Estimates from a network trained on simulations for real and hypothetical materials

When a HfMgNaSbS6(11-1) slab (P21/m, monoclinic) is calculated with ML-r²SCAN, the surface energy is 0.29 J/m².